Neural-network predictions (not first-principles results)

We ran an ML model of a learned potential on aluminum magnesium silicon oxide glass (Mg/(Al+Mg+Si) = 0.34, Si/(Al+Mg+Si) = 0.23) and found that its mass density is 2.7 g/cm^3.
We ran ML-r²SCAN+rVV10 with HSE06 band edges on a S-on-Hg antisite defect in Mg3Cd4Hg2S9 (C222, No. 21) (at the chemical potential limit most favorable to the defect) (remark: further charges may be stable) and found that its defect formation energy E^f for a mid-gap Fermi level is 2.0 eV.
When Al0.125Ga0.875P/In0.3125Ga0.6875As0.625P0.375 on CdS0.75Se0.25(001) is calculated with ML-HSE06 + SOC (remark: this method failed a lab check), the valence band discontinuity ΔE_v (positive if higher in Al0.125Ga0.875P) is -0.1 eV.
When silicon tantalum titanium barium oxide glass (Ta/(Si+Ta+Ti+Ba) = 0.35, Ti/(Si+Ta+Ti+Ba) = 0.14, Ba/(Si+Ta+Ti+Ba) = 0.13) is calculated with ML-r²SCAN+rVV10 (remark: a learned potential made the glass), the mass density is 4.9 g/cm^3.
We ran ML-DFT-r2SCAN on a (110)-oriented Zn9Fe2Ag4WAu2 surface (Pmm2, No. 25) and found that its workfunction is 4.5 eV.
We ran ML-DFT-HSE06 on ordered Mg0.5Cd0.5Te (P-1, No. 2) and found that its formation energy is -0.7 eV per atom.
We ran ML-r²SCAN+rVV10 on Tl(0001) on Li3PO4(110) (lithiophosphate structure) (remark: this method failed a lab check) and found that its work of separation is 0.3 J/m².
We ran ML-DFT-r2SCAN on the (10-10) surface of HfGe3 (P-3m1) and found that its surface energy per unit area is 1.0 J/m².
We ran ML-DFT-r2SCAN on a dilute Zn solute in W (Im-3m) and found that its solution energy E_sol (elemental solute reference) is 1.2 eV.
When PaICl3 (C2/m, No. 12) is calculated with ML-r²SCAN+rVV10, the conduction-band effective mass is 13 m_e.
When the bcc Nb(110)/wolframite InNbO4(010) interface is calculated with ML-r²SCAN+rVV10 with HSE06 band edges (remark: this method failed a lab check), the φ_Bn is 0.7 eV.
When CaY5Co6C6 (P-4m2, No. 115) is calculated with ML-DFT-r2SCAN, the bulk modulus is 122 GPa.
We ran ML-DFT-r2SCAN on a (100)-oriented Li8GeTe2S4 surface (Pna21, No. 33) and found that its surface energy per unit area is 0.4 J/m².
When the (211) surface of Pd8H7 (Fm-3m) is calculated with ML-BEEF-vdW, on RPBE's structures, the N adsorption energy (BEEF-vdW) is 0.4 eV.
We ran ML-DFT-r2SCAN on CsScO2 (R-3m, No. 166) and found that its modulus of elasticity in shear is 55 GPa.
We ran ML-DFT-r2SCAN on SrSe (Pa-3) and found that its formation energy is -2.2 eV per atom.